Values estimated by a neural network for real and hypothetical materials (not first-principles results)

With ML-r2SCAN+rVV10, we obtain for SrGaAlSe₄ (P4/nbm) (at 300 K) a lattice thermal conductivity κ_pure of isotopically pure material of 3.0 W/m·K.
Calculations on Ba₂AgF₈ (Immm) (at 300 K) with ML-r2SCAN yield a lattice thermal conductivity κ_pure of isotopically pure material of 1.3 W/m·K.
Calculations on strontium iron niobate (P2₁/c) (at 300 K) with ML-r2SCAN+U yield a lattice thermal conductivity κ_pure of isotopically pure material of 3.0 W/m·K.
With ML-r2SCAN, we obtain for Bi₂CdGeO₆ (Pbcn) (at 300 K) a lattice thermal conductivity κ_pure of isotopically pure material of 1.2 W/m·K.
Calculations on distrontium copper trioxide (Immm) (at 300 K) with ML-r2SCAN yield a lattice thermal conductivity κ_pure of isotopically pure material of 9 W/m·K.
Calculations on AgAuS₂ (P2₁/c) (at 300 K) with ML-r2SCAN yield a lattice thermal conductivity κ_pure of isotopically pure material of 1.7 W/m·K.
With ML-r2SCAN+rVV10, we obtain for SrBaAs₂ (Pnnm) (at 300 K) a lattice thermal conductivity κ_pure of isotopically pure material of 2.4 W/m·K.
With ML-r2SCAN, we obtain for MgBe₃CdSe₅ (I-42d) a direction-averaged phonon thermal conductivity of the isotopically pure crystal at 300 K from the Boltzmann transport equation with r2SCAN of 10 W/m·K.
Calculations on ReTcMo₂Se₄O₄ (R3m) (temperature: 300) with ML-r2SCAN+rVV10 yield a direction-averaged phonon thermal conductivity of the isotopically pure crystal at 300 K from the Boltzmann transport equation with r2SCAN of 34 W/m·K.
With ML-r2SCAN, we obtain for NaYS2 (R-3m) (at 300 K) a lattice thermal conductivity κ_pure of isotopically pure material of 5 W/m·K.
With ML-r2SCAN, we obtain for BaMn₂Cr₂F₁₂ (R3m) (at 300 K) a lattice thermal conductivity κ_pure of isotopically pure material of 1.7 W/m·K.
Calculations on Ca2SeS (P-6m2) with ML-r2SCAN yield a direction-averaged phonon thermal conductivity of the isotopically pure crystal at 300 K from the Boltzmann transport equation with r2SCAN of 9 W/m·K.